A fitted model's guesses for materials that may not exist:

1. tetragonal VTeWClO7 [P4/nmm]: ML-r2SCANh net moment 0.000 μB/atom